Predictions of a model fitted to DFT for known or invented materials (not first-principles results):

We ran ML-r2SCAN+rVV10 with HSE06 band edges on a film of Fm-3m GeTe(100) on Pbcn MgTe2O5(001) and found that its conduction band offset ΔEc (positive if lower in MgTe2O5) is -1.52 eV.

When BaSr2O2In2 in R-3m is calculated with ML-r²SCAN, the ε2 at 633 nm is 7.9.

We ran ML-r2SCAN+rVV10 on AlGe2Sb in I-42d and found that its CB1–CB2 separation is 0.01 eV.

We ran ML-r²SCAN on HfSn in Cmcm and found that its ωp,min is 2.80 eV.